Estimates, from a fitted model

For each compound: ML-estimated energy of formation [eV/atom]; ML-estimated Debye temperature [K]; ML-estimated volume per atom [Å^3]; ML-estimated thermal conductivity [W/(m K)]; ML-estimated melting point [K]
Ag3 I5 K2: -0.88, 110, 35.4, 0.247, 691
Cl6 Cs1 P1: -1.18, 150, 29.2, 0.77, 443
Cs3 P1: -0.39, 110, 43.2, 0.492, 752
Ir<sub>0.268</sub>Rh<sub>0.402</sub>Se<sub>2</sub>: -0.44, 290, 19.57, 2.97, 1297
Ca5 In3: -0.46, 230, 32.6, 5.4, 1138
Sr<sub>4</sub>NiB<sub>4</sub>H<sub>6</sub>C<sub>2</sub>O<sub>18</sub>: -2.22, 450, 10.28, 1.85, 1164
Br1 Pd1: -0.36, 160, 22.7, 8.1, 759
C1 K1 S2 (No. 14): -0.58, 210, 23.9, 1.72, 628
HfGa0.3Pt2.7: -1.05, 270, 16.10, 15.8, 2195
C4 O7 Os1 Tl2: -1.08, 200, 16.11, 1.85, 777
Mg1 O4 Te1: -1.88, 570, 10.98, 18.1, 1621
Cd3Os2O10: -1.17, 330, 12.63, 3.89, 1153
F5 K2 La1: -3.74, 310, 17.31, 1.87, 1211
Cl13 K1 Ta4: -1.55, 180, 23.9, 1.47, 798
Re13 Ti57: -0.18, 340, 16.46, 15.5, 1870
F5Zr: -3.59, 340, 13.67, 3.46, 645
Tl8GeTe6: -0.27, 110, 32.2, 0.390, 789
Nb3 Rh2: -0.31, 320, 16.19, 12.5, 1895
Ce1 F1 Se1: -3.23, 300, 20.5, 2.47, 1973
Ag6 Se13 Si3 Sr1 Y2: -0.85, 200, 24.1, 0.339, 1215
As6Pb6S17: -0.32, 190, 23.8, 0.76, 842
Ce3 Ni1 (No. 62): -0.23, 140, 28.1, 1.24, 769
Nb<sub>2.44</sub>Ni<sub>10.56</sub>: -0.23, 410, 11.95, 22.9, 1595
Ce2 N1: -1.14, 250, 22.2, 9.0, 1904
Mo5 Ni1: 0.01, 420, 14.81, 18.8, 1951
Fe2 Ga2 O9 Y2: -2.65, 560, 11.72, 6.0, 1838
Cl4 Cs1 I1 Zn1: -1.36, 130, 33.2, 0.432, 554
Al3 Te5: -0.67, 200, 32.2, 1.91, 1191
Be2 Ir1 O4: -2.07, 550, 8.93, 13.4, 1775
Eu1 F1 O1: -3.81, 360, 13.79, 4.62, 2060
NH4Al(TeO4)2: -1.34, 340, 11.19, 1.22, 736
Ba2SbF: -2.29, 190, 33.3, 1.41, 1516